{"compound": "β-AlIn0.25Ga0.75O3/β-AlGaO3 on β-Ga2O3(−201)", "method": "an ML model of a dielectric-dependent hybrid + SOC", "remark": "this method failed a lab check", "VBO (β-AlIn0.25Ga0.75O3 − β-AlGaO3) [eV]": 0.14}